Values estimated by a neural network for materials that may not exist (not first-principles results)

With ML-TASK, we obtain for Sr<sub>2</sub>Mg<sub>2</sub>TiP<sub>4</sub> [P-1] a predicted band gap of 1.61 eV. With ML-r²SCAN+U, we obtain for Sr<sub>2</sub>Li<sub>5</sub>Ca<sub>3</sub>Eu<sub>10</sub>O<sub>20</sub> [P-1] a predicted band gap of 0.00 eV. With ML-DFT-r2SCAN, we obtain for DyNbO [Pmma] (remark: 4f levels left out) a predicted band gap of 0.00 eV. Calculations on Rh4AgBi [F-43m] with ML-DFT-r2SCAN yield a predicted band gap of 0.00 eV. Calculations on CoCu2IrOs3 [I4mm, #107] with ML-DFT-r2SCAN yield a predicted band gap of 0.00 eV. With ML-r²SCAN+rVV10, we obtain for La2ThO4ClF [P-3m1] a predicted band gap of 4.12 eV. Calculations on Cu2Mo2Te5 [P-3] with ML-r²SCAN+rVV10 yield a predicted band gap of 0.00 eV. Calculations on BiGaCr<sub>2</sub>S<sub>6</sub> [P2<sub>1</sub>/m] with ML-DFT-r2SCAN yield a predicted band gap of 1.33 eV. Calculations on Pt<sub>2</sub>HfAl [P6<sub>3</sub>/mmc] with ML-DFT-r2SCAN yield a predicted band gap of 0.00 eV. With ML-DFT-r2SCAN, we obtain for Zr<sub>5</sub>Nb<sub>5</sub>As<sub>6</sub> [P-31m] a predicted band gap of 0.00 eV. Calculations on Pb<sub>2</sub>HfO<sub>4</sub> [I4/mmm] with ML-vdW-DF3-opt2 yield a predicted band gap of 1.87 eV. With ML-r²SCAN+U, we obtain for TiV<sub>5</sub>O<sub>12</sub> [P1] a predicted band gap of 0.47 eV.